Surrogate-model predictions

ML-r2SCAN+rVV10 run on cubic PtSn2(111) on tetragonal PbClF(001) (remark: this method failed a lab check: work of separation) finished: work of separation = 0.28 J/m²
ML-r2SCAN+rVV10 run on tetragonal Co2B(211) on hexagonal Ti(0001) finished: work of separation = 5.34 J/m²
ML-r2SCAN+rVV10 run on Fm-3m Ir2P(110) on Pcca BiGaO3(001) (remark: this method failed a lab check: work of separation) finished: work of separation = 1.08 J/m²
ML-r2SCAN+rVV10 run on I4/mmm HfH2(101) on Immm Rb2PtS2(011) (remark: this method failed a lab check: work of separation) finished: work of separation = 0.45 J/m²
ML-r2SCAN+rVV10 run on rhombohedral Al2O3(01-12) on rhombohedral IrF3(10-11) finished: work of separation = 1.72 J/m²
ML-r2SCAN+rVV10 run on body-centered tetragonal In(110) on L12 Ni3Si(100) finished: work of separation = 3.39 J/m²
ML-r2SCAN+rVV10 run on Cmcm CaPtO3(010) on Fm-3m HfO2(110) finished: work of separation = 1.4 J/m²
ML-r2SCAN+rVV10 run on TaN(10-11) [P-6m2] on cubic YIr2(100) finished: work of separation = 3.94 J/m²
ML-r2SCAN+rVV10 run on monoclinic Zn3Mo2O9(001) on cubic Ho2O3(100) finished: work of separation = 1.4 J/m²
ML-r2SCAN+rVV10 run on tetragonal ZrSiS(001) on Pu2C3-type Y2C3(100) finished: work of separation = 1.5 J/m²
ML-r2SCAN+rVV10 run on Pm-3m TmAu(100) on R-3m Ti5Al2C3(0001) finished: work of separation = 3.61 J/m²
ML-r2SCAN+rVV10 run on tetragonal MoO2(100) on fcc Pd(110) finished: work of separation = 1.68 J/m²
ML-r2SCAN+rVV10 run on Pu2C3-type Y2C3(100) on rock-salt ErAs(100) finished: work of separation = 1.52 J/m²
ML-r2SCAN+rVV10 run on B27-TiB(210) on CsCl-type TbZn(100) finished: work of separation = 3.06 J/m²
ML-r2SCAN+rVV10 run on trigonal Ta2C(10-10) on cubic BAs(100) (remark: this method failed a lab check: work of separation) finished: work of separation = 4.08 J/m²
ML-r2SCAN+rVV10 run on cubic Fe4N(100) on cubic TiN(100) finished: work of separation = 3.11 J/m²
ML-r2SCAN+rVV10 run on trigonal NiTe2(0001) on fcc Au(100) finished: work of separation = 1.33 J/m²
ML-r2SCAN+rVV10 run on orthorhombic Cu3Ge(100) on cubic Co2MnSi(111) finished: work of separation = 3.28 J/m²
ML-r2SCAN+rVV10 run on cubic Nb3Pt(111) on wurtz-stannite Cu2HgSiS4(010) (remark: this method failed a lab check: work of separation) finished: work of separation = 2.81 J/m²
ML-r2SCAN+rVV10 run on hexagonal Zr5Al3C(10-10) on tetragonal Mo2B(001) finished: work of separation = 4.25 J/m²
ML-r2SCAN+rVV10 run on orthorhombic ScAlO3(100) on c-BN(110) finished: work of separation = 2.06 J/m²
ML-r2SCAN+rVV10 run on trigonal SiO2(01-11) on cubic Ag2O(100) finished: work of separation = 1.53 J/m²
ML-r2SCAN+rVV10 run on CrB-type NiB(010) on SiC(110) [F-43m] (remark: this method failed a lab check: work of separation) finished: work of separation = 2.94 J/m²
ML-r2SCAN+rVV10 run on MoSi2-type TaNi2(001) on hexagonal LiO(0001) (remark: this method failed a lab check: work of separation) finished: work of separation = 2.3 J/m²
ML-r2SCAN+rVV10 run on hexagonal Ti3Se4(11-20) on α-Pt2Si(100) finished: work of separation = 0.98 J/m²
ML-r2SCAN+rVV10 run on α-Pt2Si(101) on orthorhombic Au2O3(010) (remark: this method failed a lab check: work of separation) finished: work of separation = 2.3 J/m²
ML-r2SCAN+rVV10 run on rhombohedral TlErS2(0001) on monoclinic In6S7(101) finished: work of separation = 0.3 J/m²
ML-r2SCAN+rVV10 run on fcc Ag(110) on hexagonal HfB2(11-20) finished: work of separation = 2.45 J/m²
ML-r2SCAN+rVV10 run on MoSi2-type OsAl2(101) on orthorhombic BaNb2O6(001) finished: work of separation = 2.02 J/m²
ML-r2SCAN+rVV10 run on Fm-3m Cu(100) on P2/c InNbO4(010) (remark: this method failed a lab check: work of separation) finished: work of separation = 1.34 J/m²
ML-r2SCAN+rVV10 run on I4/mcm Ta2Ni(110) on P-3m1 Sc2C(01-11) finished: work of separation = 3.48 J/m²
ML-r2SCAN+rVV10 run on Im-3m Nb(100) on Fm-3m Ir(100) finished: work of separation = 5.93 J/m²